Learned estimates of DFT results

Q: What does ML-r2SCAN give for Sr4La2Cu30Ni15Pd6 in R-3m, no. 166?
A: The electrical resistivity at 300 K is 18 uOhm cm.

Task: estimate the ML-r2SCAN result for LaZr2P in Cmcm.
Answer: electrical resistivity at 300 K 76 uOhm cm

Task: estimate the ML-r2SCAN result for CeCoB4 in Pbam.
Answer: electrical resistivity at 300 K 48 uOhm cm

Q: What does ML-r2SCAN give for ThPrCd4 in P6/mmm, no. 191?
A: The electrical resistivity at 300 K is 44 uOhm cm.

Q: What does ML-r2SCAN give for TaTiNb2 in P4/mmm, no. 123?
A: The electrical resistivity at 300 K is 42 uOhm cm.

Q: What does ML-PBEsol+SOC give for Sn5Sb4 in I4/m, no. 87?
A: The electrical resistivity at 300 K is 21 uOhm cm.

Q: What does ML-r2SCAN give for Mg6Ti4Fe9C3 in Cmm2, no. 35?
A: The electrical resistivity at 300 K is 67 uOhm cm.

Q: What does ML-PBEsol give for Ca12SnPb8Au3 in I4, no. 79?
A: The electrical resistivity at 300 K is 79 uOhm cm.

Q: What does ML-PBEsol give for Y5P4Se in Immm?
A: The electrical resistivity at 300 K is 16 uOhm cm.

Task: estimate the ML-PBEsol result for Mo2RuZn4Si2 in Pmmn, no. 59.
Answer: electrical resistivity at 300 K 30 uOhm cm

Q: What does ML-PBEsol give for Mo3SnN in P6/mmm, no. 191?
A: The electrical resistivity at 300 K is 47 uOhm cm.

Task: estimate the ML-r2SCAN result for HfTaCo2 in P6/mmm, no. 191.
Answer: electrical resistivity at 300 K 47 uOhm cm